amorphous (SiO2)0.634(Ta2O5)0.242(MgO)0.087(TiO2)0.037 by ML-r2SCAN (remark: a learned potential made the glass) → ΔE_form -2.93 eV per atom
amorphous Si0.53La0.33Al0.14O0.74N0.683 by ML-r2SCAN+rVV10 (remark: a learned potential made the glass) → modulus of elasticity in tension 115 GPa
Pt3Sn(111) on La2SiO5(−101) (X1 oxyorthosilicate structure) by ML-r2SCAN+rVV10 with HSE06 band edges → n-type barrier height 3.47 eV
amorphous As14Sb43Te36S7 (at.%) by ML-r2SCAN+rVV10 (remark: a learned potential made the glass) → per-atom formation energy 0.03 eV per atom
NiIn5 in P4/mmm by ML-r2SCAN → estimated energy band gap 0.00 eV
V(110) on Sn-ended SrSnO3(010) (orthorhombic perovskite structure) by ML-r2SCAN+rVV10 (remark: this method failed a lab check) → reversible work per unit area to separate the interface into two free surfaces 4.10 J/m2
amorphous Si0.44Ga0.41Ta0.15O1.454N0.277 by an ML model of a learned potential → density 3.99 g/cm^3
Sr4Si3O10 in I4/mmm by ML-r2SCAN → ε_inf 3.52
CoSGe in Pnma by ML-r2SCAN → estimated energy band gap 0.00 eV
Sc3TaO7 in Cmcm by ML-r2SCAN → modulus of rigidity (G) 101 GPa
amorphous (GeO2)0.958(Ta2O5)0.042 by ML-r2SCAN (remark: a learned potential made the glass) → estimated Eg (with band tails) 3.86 eV
TiAl(101)/Ta2O5(100) interface by ML-r2SCAN+rVV10 (remark: this method failed a lab check) → reversible work per unit area to separate the interface into two free surfaces 1.89 J/m2
Ca2Ru7B8 in P42/m by ML-r2SCAN → modulus of rigidity (G) 110 GPa
Cu2Ca7O9 in P-1, (1-21) facet, from the bulk band edges by ML-r2SCAN → ionization potential (IP) 3.73 eV
GaS monolayer/PdBi2 by ML-r2SCAN+rVV10 → unrelaxed W_sep 0.25 J/m2
amorphous Si0.62Ba0.38O1.345N0.183 by ML-r2SCAN with HSE06's shift (remark: a learned potential made the glass; this method failed a lab check) → estimated band gap energy by the Tauc method 5.30 eV